amorphous 87ZrO$_{2}$·13La$_{2}$O$_{3}$ by ML-r2SCAN with HSE06's shift (remark: a learned potential made the glass; this method failed a lab check) → estimated Tauc gap 5.16 eV
amorphous Hf$_{4}$Te$_{63}$S$_{33}$ by ML-r2SCAN with HSE06's shift (remark: a learned potential made the glass; this method failed a lab check) → estimated Tauc gap 0.61 eV
amorphous 74La$_{2}$O$_{3}$·16Al$_{2}$O$_{3}$·10Y$_{2}$O$_{3}$ by ML-r2SCAN with HSE06's shift (remark: a learned potential made the glass; this method failed a lab check) → estimated Tauc gap 5.12 eV
amorphous Ge$_{43}$Te$_{18}$Se$_{39}$ by ML-r2SCAN with HSE06's shift (remark: a learned potential made the glass; this method failed a lab check) → estimated Tauc gap 0.79 eV
amorphous Si$_{0.69}$Y$_{0.27}$Al$_{0.04}$O$_{0.923}$N$_{0.615}$ by ML-r2SCAN with HSE06's shift (remark: a learned potential made the glass; this method failed a lab check) → estimated Tauc gap 4.81 eV
amorphous Ge$_{48}$Te$_{21}$Se$_{31}$ by ML-r2SCAN with HSE06's shift (remark: a learned potential made the glass; this method failed a lab check) → estimated Tauc gap 0.60 eV
amorphous La$_{44}$P$_{45}$Te$_{11}$ by ML-r2SCAN with HSE06's shift (remark: a learned potential made the glass; this method failed a lab check) → estimated Tauc gap 1.97 eV
amorphous Si55La25Ag20 oxide by ML-r2SCAN with HSE06's shift (remark: a learned potential made the glass; this method failed a lab check) → estimated Tauc gap 5.26 eV
amorphous 82.4SiO$_{2}$·12.9Al$_{2}$O$_{3}$·4.7B$_{2}$O$_{3}$ by ML-r2SCAN with HSE06's shift (remark: a learned potential made the glass; this method failed a lab check) → estimated Tauc gap 7.00 eV
amorphous Si$_{0.53}$Ta$_{0.3}$Y$_{0.17}$O$_{1.827}$N$_{0.159}$ by ML-r2SCAN with HSE06's shift (remark: a learned potential made the glass; this method failed a lab check) → estimated Tauc gap 4.66 eV
amorphous Zr64Ni24Si9Hf3 oxide by ML-r2SCAN with HSE06's shift (remark: a learned potential made the glass; this method failed a lab check) → estimated Tauc gap 4.87 eV
amorphous La74Ni18Si8 oxide by ML-r2SCAN with HSE06's shift (remark: a learned potential made the glass; this method failed a lab check) → estimated Tauc gap 4.44 eV
amorphous 52.7Ta$_{2}$O$_{5}$·24.4SiO$_{2}$·13.7ZrO$_{2}$·9.2TiO$_{2}$ by ML-r2SCAN with HSE06's shift (remark: a learned potential made the glass; this method failed a lab check) → estimated Tauc gap 4.68 eV
amorphous 75SiO$_{2}$·17.5Al$_{2}$O$_{3}$·7.5Li$_{2}$O by ML-r2SCAN with HSE06's shift (remark: a learned potential made the glass; this method failed a lab check) → estimated Tauc gap 6.68 eV
amorphous Hf45Si36Zr19 oxynitride with 44% N by ML-r2SCAN with HSE06's shift (remark: a learned potential made the glass; this method failed a lab check) → estimated Tauc gap 3.61 eV
amorphous Ga$_{13}$S$_{87}$ by ML-r2SCAN with HSE06's shift (remark: a learned potential made the glass; this method failed a lab check) → estimated Tauc gap 2.08 eV
amorphous La$_{0.55}$Si$_{0.24}$Zr$_{0.21}$O$_{1.364}$N$_{0.241}$ by ML-r2SCAN with HSE06's shift (remark: a learned potential made the glass; this method failed a lab check) → estimated Tauc gap 4.10 eV
amorphous 34.4Al$_{2}$O$_{3}$·47.3WO$_{3}$·18.3B$_{2}$O$_{3}$ by ML-r2SCAN with HSE06's shift (remark: a learned potential made the glass; this method failed a lab check) → estimated Tauc gap 4.42 eV
amorphous Ge5Si72S23 by ML-r2SCAN with HSE06's shift (remark: a learned potential made the glass; this method failed a lab check) → estimated Tauc gap 1.45 eV
amorphous Al74Y26 oxynitride with 22% N by ML-r2SCAN with HSE06's shift (remark: a learned potential made the glass; this method failed a lab check) → estimated Tauc gap 4.61 eV
amorphous Ge33Se62Te5 by ML-r2SCAN with HSE06's shift (remark: a learned potential made the glass; this method failed a lab check) → estimated Tauc gap 1.42 eV
amorphous Ge$_{26}$Te$_{61}$Se$_{13}$ by ML-r2SCAN with HSE06's shift (remark: a learned potential made the glass; this method failed a lab check) → estimated Tauc gap 0.68 eV
amorphous Ta$_{12}$As$_{42}$Se$_{46}$ by ML-r2SCAN with HSE06's shift (remark: a learned potential made the glass; this method failed a lab check) → estimated Tauc gap 1.39 eV
amorphous 71SiO$_{2}$·18.7Na$_{2}$O·10.3B$_{2}$O$_{3}$ by ML-r2SCAN with HSE06's shift (remark: a learned potential made the glass; this method failed a lab check) → estimated Tauc gap 6.29 eV
amorphous 47SiO$_{2}$·37GeO$_{2}$·16WO$_{3}$ by ML-r2SCAN with HSE06's shift (remark: a learned potential made the glass; this method failed a lab check) → estimated Tauc gap 4.89 eV
amorphous 52B$_{2}$O$_{3}$·25Nb$_{2}$O$_{5}$·23Y$_{2}$O$_{3}$ by ML-r2SCAN with HSE06's shift (remark: a learned potential made the glass; this method failed a lab check) → estimated Tauc gap 4.58 eV
amorphous Ti$_{0.85}$Sc$_{0.12}$Al$_{0.03}$O$_{0.508}$N$_{0.944}$ by ML-r2SCAN with HSE06's shift (remark: a learned potential made the glass; this method failed a lab check) → estimated Tauc gap 2.84 eV
amorphous Ge$_{37}$As$_{35}$Se$_{28}$ by ML-r2SCAN with HSE06's shift (remark: a learned potential made the glass; this method failed a lab check) → estimated Tauc gap 0.71 eV
amorphous 77HfO$_{2}$·23SrO by ML-r2SCAN with HSE06's shift (remark: a learned potential made the glass; this method failed a lab check) → estimated Tauc gap 5.54 eV
amorphous Si68Mg26B6 oxynitride with 40% N by ML-r2SCAN with HSE06's shift (remark: a learned potential made the glass; this method failed a lab check) → estimated Tauc gap 5.25 eV
amorphous Bi$_{24}$Ge$_{30}$Sb$_{6}$Se$_{40}$ by ML-r2SCAN with HSE06's shift (remark: a learned potential made the glass; this method failed a lab check) → estimated Tauc gap 0.68 eV
amorphous Zr81Mg11Sr8 oxynitride with 6% N by ML-r2SCAN with HSE06's shift (remark: a learned potential made the glass; this method failed a lab check) → estimated Tauc gap 4.29 eV